Estimated by a model fitted to DFT

Formula; Functional; Interface separation energy [J m⁻²]
tetragonal germanium dioxide (101)/indium phosphate (010) stack; ML-predicted r²SCAN+rVV10; 0.61